{"formula": "Sc₃InSe₆", "sg": "C2/m", "case": "(101) surface plane", "xc": "ML-r²SCAN+rVV10", "ionization potential [eV]": 5.85}
{"formula": "ZnSi₂CN₂", "sg": "I-4m2", "case": "(100) surface plane", "xc": "ML-r²SCAN+rVV10", "ionization potential [eV]": 5.24}
{"formula": "yttrium orthoaluminate", "sg": "R-3c", "case": "(01-15) surface plane", "xc": "ML-DFT-r2SCAN", "ionization potential [eV]": 6.74}
{"formula": "K₃AgSe₂F₁₂", "sg": "Cmce", "case": "(010) surface plane", "xc": "ML-DFT-r2SCAN", "ionization potential [eV]": 6.05}